Estimates for ideal, clean interfaces

estimated r²SCAN+rVV10 gives P-62m Pd2Si(0001) on P-6m2 WN(0001) a separation work of 4.25 J m-2. estimated r²SCAN+rVV10 gives orthorhombic perovskite GdGaO₃(100) with a cubic LaZn(110) overlayer (remark: this method failed a lab check: work of separation) a separation work of 1.91 J m-2. estimated r²SCAN+rVV10 gives trigonal SiTe₂(101̄0) with a face-centered cubic Au(111) overlayer a separation work of 0.88 J m-2. estimated r²SCAN+rVV10 predicts that Cr(110) bonded to B-terminated Mo₂B(001) (remark: this method has passed no lab check, and failed one on pairs that react) has an ideal work of separation (W_sep) of 4.91 J m-2. estimated r²SCAN+rVV10 gives P213 ZrOS(110) on P-4m2 AlGaAs2(112) [zincblende (110)] a separation work of 1.42 J m-2. estimated r²SCAN+rVV10 predicts that Fddd Ag2SeO4(001) on P-3m1 La2O3(0001) has a separation work of 0.91 J m-2. estimated r²SCAN+rVV10 gives rhombohedral perovskite LaCuO₃(011̄2) with a full-Heusler Co₂FeAl(100) overlayer a separation work of 5.02 J m-2. estimated r²SCAN+rVV10 predicts that hexagonal ZnS(101̄0) with a L12 TmIn₃(111) overlayer (remark: this method failed a lab check: work of separation) has a separation work of 0.96 J m-2. estimated r²SCAN+rVV10 gives cubic PbSe(110) with a hexagonal WC(112̄0) overlayer (remark: this method failed a lab check: work of separation) a separation work of 1.8 J m-2. estimated r²SCAN+rVV10 predicts that trigonal Ag₂BaS₂(0001) with a cubic AlP(111)A overlayer has a separation work of 1.03 J m-2. estimated r²SCAN+rVV10 gives cubic InSb(110) with a m-LaVO₄(001) overlayer a separation work of 0.5 J m-2. estimated r²SCAN+rVV10 gives tetragonal MoO₂(101) with a tetragonal Nb₅Ge₃(101) overlayer a separation work of 3.3 J m-2. estimated r²SCAN+rVV10 predicts that Pm-3m HfIr3(100) on P6/mmm VB2(10-11) has a separation work of 4.9 J m-2. estimated r²SCAN+rVV10 gives CuPd(110) bonded to Sc₂O₃(110) (remark: this method failed a lab check: a work of adhesion's change between two substrates) an ideal work of separation (W_sep) of 1.21 J m-2. estimated r²SCAN+rVV10 predicts that bct In(101) with a MgCu2-type ScNi₂(111) overlayer has a separation work of 2.67 J m-2. estimated r²SCAN+rVV10 predicts that tetragonal AgYTe₂(001) with a face-centered cubic Pd(100) overlayer (remark: this method failed a lab check: work of separation) has a separation work of 2.05 J m-2.